Estimates from a network trained on simulations:

Within ML-r2SCAN with HSE06's shift, amorphous Al67Si28Ti5 oxide (remark: a learned potential made the glass; this method failed a lab check) is found to have a predicted Tauc band gap of 4.4 eV. amorphous Ta<sub>2</sub>O<sub>5</sub>-TiO<sub>2</sub>-Nb<sub>2</sub>O<sub>5</sub> (31 mol% Ta<sub>2</sub>O<sub>5</sub> and 9.9 mol% Nb<sub>2</sub>O<sub>5</sub>, balance TiO<sub>2</sub>) was studied in ML-r2SCAN with HSE06's shift (remark: a learned potential made the glass; this method failed a lab check), where its predicted Tauc band gap equals 4.2 eV. Within ML-r2SCAN+U, Ag<sub>3</sub>MnF<sub>8</sub> (space group R-3) is found to have an intraband plasma frequency of 0.8 eV. Within ML-r2SCAN with HSE06 band edges, RuAl on β-Ga<sub>2</sub>O<sub>3</sub>(001) (remark: this method failed a lab check) is found to have a Φ<sub>Bn</sub> of 0.1 eV. ArSe<sub>2</sub> (space group P2) (at 300 K) was studied in ML-r2SCAN, where its isotopically pure κ<sub>ph</sub> equals 0.9 W/(m·K). Within ML-r2SCAN, Ba<sub>20</sub>Ti<sub>2</sub>Ag<sub>15</sub>Au<sub>3</sub> (space group P4/mmm) is found to have a predicted energy band gap of 0.0 eV. a β-Al<sub>0.5</sub>In<sub>0.25</sub>Ga<sub>1.25</sub>O<sub>3</sub>/β-(Al<sub>0.75</sub>Ga<sub>0.25</sub>)<sub>2</sub>O<sub>3</sub> heterostructure, pseudomorphic on β-Ga<sub>2</sub>O<sub>3</sub>(010) was studied in an ML model of a dielectric-dependent hybrid + spin-orbit coupling (remark: this method failed a lab check), where its valence-band edge of β-Al<sub>0.5</sub>In<sub>0.25</sub>Ga<sub>1.25</sub>O<sub>3</sub> above that of β-Al<sub>1.5</sub>Ga<sub>0.5</sub>O<sub>3</sub> equals 0.2 eV. KYO<sub>2</sub> (space group C2/c) (at 300 K) was studied in ML-r2SCAN, where its isotopically pure κ<sub>ph</sub> equals 6 W/(m·K). Within ML-r2SCAN+rVV10, β-NaFeO2-structured LiGaO<sub>2</sub>(010) covered by W(110) (remark: this method failed a lab check) is found to have a work of separation (WoS) of 2.2 J m⁻². Within ML-HSE06, on the structure from r2SCAN+U, Sr<sub>2</sub>TaTeS<sub>6</sub> (space group P-1) is found to have an ε<sub>inf</sub> of 7.5. The (100) surface of NiSO4 (space group Cmcm) (from the bulk band edges) was studied in ML-HSE06, where its ionisation energy equals 9.5 eV. Within ML-r2SCAN, Ni<sub>2</sub>PtZn (space group Cmcm) is found to have a shear modulus of 70 GPa. CuFe5N4 (space group Cmc21) was studied in ML-HSE06, where its predicted energy band gap equals 0.2 eV. Within ML-r2SCAN+rVV10, Ag<sub>2</sub>ZnPtS<sub>4</sub> (space group P3m1) (at 300 K) is found to have an isotopically pure κ<sub>ph</sub> of 2.3 W/(m·K). Within ML-r2SCAN, the (111) surface of C<sub>15</sub>H<sub>12</sub>N<sub>2</sub>O<sub>6</sub> (space group P-1) (from the bulk band edges) is found to have an ionisation energy of 5.9 eV. Within ML-DD-r2SCANH with spin-orbit coupling, Sc<sub>4</sub>Rh<sub>2</sub>O<sub>9</sub> (space group P-3c1) is found to have a predicted energy band gap of 4.0 eV.